Approximate values from a learned model for possibly hypothetical materials

With ML-HSE06+SOC, we obtain for In0.375Ga0.625As0.8125Sb0.1875/Al0.625Ga0.375Sb on GaAs(001) (remark: this method failed a lab check) a hole barrier from the first layer into the second of -0.43 eV.
Calculations on Ge/MgTe0.125S0.875, pseudomorphic on GaP(001) with ML-HSE06+SOC (remark: this method failed a lab check) yield a hole barrier from the first layer into the second of 2.17 eV.
Calculations on In0.0625Al0.75Ga0.1875As0.75P0.25/GaAs0.3125P0.4375Sb0.25 on AlAs0.5625P0.4375(001) with ML-HSE06+SOC (remark: this method failed a lab check) yield a hole barrier from the first layer into the second of -0.74 eV.
With ML-HSE06+SOC, we obtain for Ge/AlP, pseudomorphic on GaP(110) (remark: this method failed a lab check) a hole barrier from the first layer into the second of 1.99 eV.
Calculations on Ga0.875In0.125As/Al0.8125In0.1875As, pseudomorphic on GaAs(001) with ML-HSE06+SOC (remark: this method failed a lab check) yield a hole barrier from the first layer into the second of 0.44 eV.
Calculations on In0.3125Ga0.6875As/In0.5Ga0.5P on InP(001) with ML-HSE06+SOC (remark: this method failed a lab check) yield a hole barrier from the first layer into the second of 0.32 eV.
Calculations on Mg0.125Cd0.875S/Al0.5625In0.4375As, pseudomorphic on AlSb(110) with ML-HSE06+SOC (remark: this method failed a lab check) yield a hole barrier from the first layer into the second of -1.19 eV.
Calculations on Si0.71875Ge0.28125/Hg0.3125Zn0.6875S0.875Se0.125 on Si0.75Ge0.25(001) with ML-HSE06+SOC (remark: this method failed a lab check) yield a hole barrier from the first layer into the second of 0.88 eV.
With ML-HSE06+SOC, we obtain for MgSe0.1875Te0.8125/Hg0.3125Mg0.6875S0.125Te0.875 on MgTe(001) (remark: this method failed a lab check) a hole barrier from the first layer into the second of -0.39 eV.
With ML-HSE06+SOC, we obtain for GaSb0.9375As0.0625/In0.375Al0.625As0.5625Sb0.4375, pseudomorphic on InP(001) (remark: this method failed a lab check) a hole barrier from the first layer into the second of 0.62 eV.
With ML-HSE06+SOC, we obtain for Ge0.28125Si0.71875/Al0.5In0.5As, pseudomorphic on GaAs0.3125Sb0.6875(110) (remark: this method failed a lab check) a hole barrier from the first layer into the second of 0.50 eV.
Calculations on GaSb/In0.1875Al0.8125As0.75Sb0.25, pseudomorphic on GaSb(001) with ML-HSE06+SOC (remark: this method failed a lab check) yield a hole barrier from the first layer into the second of 0.60 eV.